Properties predicted by machine learning for known or invented materials (not first-principles results)

amorphous C78N15Si7 at 2.609 g/cm³ was studied in ML-r2SCAN+rVV10 (remark: a learned potential made the glass), where its formation energy equals 0.32 eV/atom.